Estimates, from a fitted model

Table. ML-estimated hardness [HV].
EuRh₂Sb₂ = 410
InCS₃ = 166
Ce2Ru0.03C2.97 = 847
Gd2Al3Si2 = 497
Eu2Si2Ge3 = 398
GdFeB4 (Pbam) = 1674
Mg2BIr4Pd2 (Fm-3m) = 717
Fe₀.₂₅B₀.₇₅CoNiV = 909
YbMo3 (C2/m) = 484
K₅Al₃FeF₁₆ = 300
Cs₃B₂₀ (No. 65) = 2678
La₂SrO₄ (No. 62) = 574
Ag₀.₉₅Na₀.₀₅F = 85
CaGa₆ (No. 221) = 356
Ce₃Sc₀.₀₁In₀.₉₉O₀.₈₇ = 310
SnPd₅ = 330
PtP₀.₁₁₄Sb₀.₄₅₆Bi₁.₃₅ = 505
WSe₁.₇₇Te₀.₂₃ (No. 187) = 402
Ru₂C = 1052
Lu₄Ge₆O₅ = 658
Ta0.27Nb0.73Hf (Fm-3m) = 290
TiV₂ = 411
Ta₄Te₃Pb = 239
Bi₀.₉₈La₀.₀₂CrO₃ = 783